Estimates, from a fitted model

For each compound: ML-estimated thermal conductivity [W/(m K)]; ML-estimated formation enthalpy [eV/atom]; ML-estimated Debye temperature [kelvin]
Cu3AuSe2 is 0.65, -0.16, 182
S3Tl2 is 0.74, -0.24, 142
AgS3 is 0.77, -0.04, 195
Zr2As2O9 is 7.1, -2.57, 477
GaV0.1P0.9O4 is 3.3, -2.43, 400
B12H8S0.96Se0.04 is 5.3, -0.17, 423
GdAlS3 is 1.3, -1.85, 325
Pr3Ga3Ta2Sb2O19 is 2.1, -2.76, 419
Si0.8Sn0.2 is 29, 0.02, 441
HVO2 is 8, -2.04, 592
Cs3Bi2Br6Cl3 is 0.22, -1.45, 128
Al3GaF12 is 8, -3.71, 575
NdIr0.901Fe0.159P2 is 3.6, -1.13, 342
Rb2WS3 is 1.4, -1.10, 159
NaFe(TeH)3·3H2O is 1.6, -0.69, 212
Cs2Ta4O11 is 2.0, -2.97, 323
IrI4 is 1.3, -0.15, 115
Ca4TmFe3O10 is 3.8, -2.76, 475
Ca0.91Mg0.09CO3 (space group R-3c) is 2.9, -2.50, 503
BeAl1.9Cr0.1O4 is 19, -3.36, 999
O12Si3Yb4 is 4.9, -3.53, 464
LaFe8P5 is 3.2, -0.62, 487
Re3Te4Cl is 1.3, -0.30, 154
Yb2Er1.2Tm0.8Lu2Si6O21 is 4.0, -3.53, 478